# Values estimated by a neural network for real and hypothetical materials

[ML-r²SCAN] AuIn5Se8 (#216): plasma frequency ωp = 0.60 eV
[ML-r²SCAN] Ca2Mg3Hf2Au (P21): plasma frequency ωp = 2.39 eV
[ML-r²SCAN] Ti2Pt (#63): plasma frequency ωp = 3.66 eV
[ML-r²SCAN+rVV10] Y5Sb4Te (#139): plasma frequency ωp = 2.94 eV
[ML-r²SCAN] La3Ga2Al9 (#71): plasma frequency ωp = 3.78 eV
[ML-r²SCAN] MgCuNi3 (#63): plasma frequency ωp = 4.41 eV
[ML-r²SCAN] Y4NiRu2 (#166): plasma frequency ωp = 3.25 eV
[ML-r²SCAN+rVV10] LaRhSn (#189): plasma frequency ωp = 2.80 eV
[ML-r²SCAN] Ba2Sr7Ca3 (#166): plasma frequency ωp = 1.53 eV
[ML-r²SCAN] Ca5YFe2Ir4Rh3 (#65): plasma frequency ωp = 2.62 eV
[ML-r²SCAN] TaNb5AlAu (#99): plasma frequency ωp = 4.29 eV
[ML-r²SCAN] Y8ZnSn3Pt12 (#194): plasma frequency ωp = 2.71 eV